Rough figures, taken from calculations and perturbed at random.

Within approximate HSE06 with spin–orbit coupling, the segregation energy relative to the bulk for As for Si in plane 1 (site 3, with 4 Ti and 2 Si as neighbours) at a contact of amorphous Ti0.50Si0.50 on Si, sample 14 comes to -0.72 eV.
Going by approximate DFT (r2SCAN), the E_seg (relative to bulk Al0.25Ga0.75N) for the Al0.25Ga0.75N/GaN(0001) heterostructure with an interfacial N atom replaced by Sb (2.85×10¹⁴ cm⁻²) should be about -0.49 eV.
If approximate r2SCAN+rVV10 with HSE06 band edges is used for the TaB2(10-11) (P6/mmm)/Li3P(10-10) (P6_3/mmc) interface (remark: this method failed a lab check: a barrier's change between two metals on one substrate), the resulting p-type Schottky barrier is about 0.50 eV.
Estimated energy of the highest-lying transition state in which the impurity atom moves for diffusion of the F_{O}-V_{O} complex in polar orthorhombic HfO2 (+1 charge state) (remark: At the highest saddle the closed shell isn't the lowest electronic state; If the spin changes on the way, to 2 unpaired electrons, the barrier in r2SCAN could be as low as 2.42 eV; If the spin changes on the way, to 2 unpaired electrons, the barrier in HSE06 could be as low as 2.57 eV; In r2SCAN, in the smaller cell, this record's own spin lies at only 1.73 eV at the highest saddle of the path with 2 unpaired electrons) (approximate hybrid DFT (HSE06)): 2.86 eV.
The short answer is that the approximate DFT (r2SCAN) rigid work of separation for Fe3Cd on amorphous ZrO2 (remark: a learned potential made the glass) is 0.62 J/m².
This section concerns gallium interstitial migration in hexagonal BN (+1 charge state), whose Em in the (0 0 1) plane in approximate DFT (r2SCAN) is about 0.2 eV.
Next is nickel interstitial migration in β-Ga2O3 (+2 charge state, unpaired electrons: 2), where approximate hybrid DFT (HSE06) puts the migration barrier along [0 1 0] at 0.49 eV.
If approximate hybrid DFT (HSE06) is used for an oxygen–hafnium divacancy (V_{O}–V_{Hf}) in HfSiO4 (I4_1/amd), the resulting metastable (−/2−) level relative to the valence band maximum is 1.8 eV.
Approximate hybrid DFT (HSE06) predicts the binding energy of the complex for neutral defects (positive = bound) for a titanium atom occupying a hafnium lattice site neighboring an aluminum atom occupying a hafnium lattice site (Ti_{Hf}–Al_{Hf}) in HfZrO4 (Pc, ordered arrangement of the alloy atoms) (remark: Al_Hf–Ti_Hf can rearrange into a lower defect) to be 0.3 eV.
According to approximate r2SCAN+rVV10 with HSE06 band edges, the n-type Schottky barrier for the VNi3(101) (I4/mmm)/Sr2B2O5(001) (P2_1/c) interface (remark: this method failed a lab check: a barrier's change between two metals on one substrate) equals about 0.9 eV.
For an aluminum atom occupying a zinc lattice site neighboring an aluminum atom occupying a zinc lattice site (Al_{Zn}–Al_{Zn}) in wurtzite ZnO (P6_3mc), we find the approximate hybrid DFT (HSE06) binding energy of the complex for EF at the VBM (positive = bound) to be about -0.86 eV.
What does approximate DFT (r2SCAN) give for the E(Ge site, 2nd atomic layer of Ge) − E(main interface site) of a substitutional Bi impurity (Ge or Si site) at the Ge-on-Si(001) interface (1.69×10¹⁴ cm⁻²)? about 0.01 eV.
The approximate r2SCAN (VASP, relaxed) number for the electron barrier height shift of the Se-on-Si defect in atomic layer 3 (site 4, next to 4 Si atoms) of the Si/amorphous Ti0.50Si0.50 junction, sample 14 is about -0.3 eV.
Method: approximate hybrid DFT (HSE06); property: metastable (0/−) level's depth below the conduction band minimum; structure: a hydrogen interstitial defect neighboring an yttrium atom occupying a zirconium lattice site (H_{i}–Y_{Zr}) in monoclinic ZrO2; value: 0.1 eV.
Approximate hybrid DFT (HSE06) | Al on Si's site next to Bi on Si's site in diamond cubic Si (Fd-3m) | binding energy of the complex for neutral defects (positive = bound) | 1.89 eV
For the metastable (2+/+) level's depth below the conduction band minimum for a silicon atom occupying a hafnium lattice site neighboring a lanthanum atom occupying a hafnium lattice site (Si_{Hf}–La_{Hf}) in baddeleyite-type HfO2 (remark: the host may rearrange around La_Hf–Si_Hf(+2)), the approximate hybrid DFT (HSE06) value is 5.07 eV.
At the approximate DFT (r2SCAN) level, the energy at the Ga site in the second atomic layer of Al0.25Ga0.75As relative to the main interface site for magnesium substituted for aluminum or gallium at the interface between Al0.25Ga0.75As and the GaAs(001) substrate (1.56×10¹⁴ cm⁻²) is 0.06 eV.
As for Be on B's site next to interstitial H in BN (F-43m), the metastable (0/−) level's depth below the conduction band minimum with approximate hybrid DFT (HSE06) comes out at 0.31 eV.
